Properties predicted by machine learning for real and hypothetical materials:

[ML-r2SCAN+rVV10] MgZnTeS in R3m, at 300 K: four phonon percent of heat carrying phonons scattering = 14
[ML-r2SCAN+rVV10] BaCd3S6 in P2_1/m, No. 11, 300 K: four phonon percent of heat carrying phonons scattering = 13
[ML-DFT-r2SCAN] NaBaTa2O5N in I4/mmm, No. 139, 300 K: four phonon percent of heat carrying phonons scattering = 14
[ML-DFT-r2SCAN] MoO3 in P2_1/c, No. 14, 300 K: four phonon percent of heat carrying phonons scattering = 10